{"formula": "ordered Sr0.75Ca0.25Ir2", "sg": "R3m, no. 160", "case": "(0001) surface plane", "xc": "ML-r2SCAN meta-GGA", "WF [eV]": 2.4}